Rough figures, taken from calculations and perturbed at random

crystal & case & functional & remark & E_B (neutral) [eV] \\
\hline
monoclinic HfO2 & extra, interstitial fluorine atom beside lanthanum in place of one hafnium atom & approximate HSE06 & the host may rearrange around La_Hf–F_i(0); the host may rearrange around F_i(0); F_i can rearrange into a lower defect & 2.94 \\